Surrogate-model predictions

{"compound": "orthorhombic HfTe₅(010) on cubic LaH₂(111)", "method": "ML-predicted r2SCAN+rVV10", "work of separation W_sep [J/m^2]": 1.43}
{"compound": "hexagonal Pt₂Ge(101̄0) on cubic AlAs(110)", "method": "ML-predicted r2SCAN+rVV10", "remark": "this method failed a lab check: work of separation", "work of separation W_sep [J/m^2]": 2.01}
{"compound": "I4/mmm TiAl3(101) on P21/c SrNb2O6(011)", "method": "ML-predicted r2SCAN+rVV10", "remark": "this method failed a lab check: work of separation", "work of separation W_sep [J/m^2]": 1.24}
{"compound": "cubic YPd₃(111) on CrSi2-type NbGe₂(0001)", "method": "ML-predicted r2SCAN+rVV10", "work of separation W_sep [J/m^2]": 3.1}
{"compound": "orthorhombic Pd₃B(110) on trigonal SrMg₂Bi₂(101̄1)", "method": "ML-predicted r2SCAN+rVV10", "remark": "this method failed a lab check: work of separation", "work of separation W_sep [J/m^2]": 1.8}
{"compound": "face-centered cubic Pt(111) on hexagonal GaN(101̄0)", "method": "ML-predicted r2SCAN+rVV10", "remark": "this method failed a lab check: work of separation", "work of separation W_sep [J/m^2]": 2.49}
{"compound": "α-Al(111) on orthorhombic Na₂S₅(001)", "method": "ML-predicted r2SCAN+rVV10", "remark": "this method failed a lab check: work of separation", "work of separation W_sep [J/m^2]": 1.3}
{"compound": "tetragonal Hf₃Si₂(110) on WC-type ZrTe(101̄0)", "method": "ML-predicted r2SCAN+rVV10", "work of separation W_sep [J/m^2]": 2.1}
{"compound": "Fd-3m ZnAl2O4(111) on Pnma LaGaO3(110)", "method": "ML-predicted r2SCAN+rVV10", "work of separation W_sep [J/m^2]": 2.96}
{"compound": "CsCl-type HoMg(110) on tetragonal FePt(001)", "method": "ML-predicted r2SCAN+rVV10", "work of separation W_sep [J/m^2]": 3.84}
{"compound": "fcc Cu(111) on stannite-type Cu₂CdGeTe₄(001)", "method": "ML-predicted r2SCAN+rVV10", "remark": "this method failed a lab check: work of separation", "work of separation W_sep [J/m^2]": 1.34}
{"compound": "Mo₂C(110)–Li(110) interface", "method": "ML-predicted r2SCAN+rVV10", "remark": "this method has passed no lab check, and failed one on pairs that react", "work of separation W_sep [J/m^2]": 2.45}
{"compound": "orthorhombic OsP₂(010) on zircon-type TbPO₄(110)", "method": "ML-predicted r2SCAN+rVV10", "work of separation W_sep [J/m^2]": 1.01}
{"compound": "Pnma MoO3(100) on Fm-3m LiF(100)", "method": "ML-predicted r2SCAN+rVV10", "work of separation W_sep [J/m^2]": 0.15}
{"compound": "body-centered cubic Mo(110) on rhombohedral KYS₂(0001)", "method": "ML-predicted r2SCAN+rVV10", "remark": "this method failed a lab check: work of separation", "work of separation W_sep [J/m^2]": 0.3}
{"compound": "cubic MgAg(111) on orthorhombic ScSi(010)", "method": "ML-predicted r2SCAN+rVV10", "work of separation W_sep [J/m^2]": 2.01}
{"compound": "Fm-3m Au(110) on Pm-3m ScPt(110)", "method": "ML-predicted r2SCAN+rVV10", "work of separation W_sep [J/m^2]": 2.82}
{"compound": "Sb(0001) on N-ended Ti3AlN(111) (antiperovskite structure)", "method": "ML-predicted r2SCAN+rVV10", "remark": "this method has passed no lab check, and failed one on pairs that react", "work of separation W_sep [J/m^2]": 0.81}
{"compound": "P-3m1 BaMg2Bi2(10-11) on F-43m LiZnN(110)", "method": "ML-predicted r2SCAN+rVV10", "work of separation W_sep [J/m^2]": 1.09}
{"compound": "cubic LuNiSb(110) on cubic SrS(100)", "method": "ML-predicted r2SCAN+rVV10", "work of separation W_sep [J/m^2]": 0.86}
{"compound": "orthorhombic ScSi(001) on orthorhombic ZnSiN₂(100)", "method": "ML-predicted r2SCAN+rVV10", "remark": "this method failed a lab check: work of separation", "work of separation W_sep [J/m^2]": 2.64}
{"compound": "Pmmn Ag3Sn(100) on Pbcn Mo2C(101)", "method": "ML-predicted r2SCAN+rVV10", "work of separation W_sep [J/m^2]": 2.6}
{"compound": "body-centered cubic V(100) on hexagonal Zr(101̄0)", "method": "ML-predicted r2SCAN+rVV10", "work of separation W_sep [J/m^2]": 3.85}
{"compound": "tetragonal TiAl₃(101) on TiO₂(101) (P4₂/mnm)", "method": "ML-predicted r2SCAN+rVV10", "remark": "this method failed a lab check: work of separation", "work of separation W_sep [J/m^2]": 2.46}
{"compound": "Li(110) on Pd2Si(0001) (Fe2P structure)", "method": "ML-predicted r2SCAN+rVV10", "remark": "this method has passed no lab check, and failed one on pairs that react", "work of separation W_sep [J/m^2]": 2.31}
{"compound": "R-3c Ti2O3(0001) on C2/c Pd5B2(201)", "method": "ML-predicted r2SCAN+rVV10", "work of separation W_sep [J/m^2]": 2.63}
{"compound": "tetragonal MoSi₂(001) on orthorhombic GdScO₃(001)", "method": "ML-predicted r2SCAN+rVV10", "remark": "this method failed a lab check: work of separation", "work of separation W_sep [J/m^2]": 2.22}
{"compound": "tetragonal TiAl₃(001) on monoclinic La₂Si₂O₇(011)", "method": "ML-predicted r2SCAN+rVV10", "remark": "this method failed a lab check: work of separation", "work of separation W_sep [J/m^2]": 1.3}
{"compound": "orthorhombic TiGe₂(111) on orthorhombic AlGaN₂(010) [wurtzite (10-10)]", "method": "ML-predicted r2SCAN+rVV10", "remark": "this method failed a lab check: work of separation", "work of separation W_sep [J/m^2]": 1.54}
{"compound": "Cmce Ga(100) on Pm-3m Ba3SnO(111)", "method": "ML-predicted r2SCAN+rVV10", "work of separation W_sep [J/m^2]": 1.69}
{"compound": "rhombohedral Ni₃Se₂(011̄2) on rhombohedral Ca₂PI(101̄4)", "method": "ML-predicted r2SCAN+rVV10", "remark": "this method failed a lab check: work of separation", "work of separation W_sep [J/m^2]": 0.65}
{"compound": "tetragonal Y₂BiO₂(001) on cubic Fe(100)", "method": "ML-predicted r2SCAN+rVV10", "work of separation W_sep [J/m^2]": 2.16}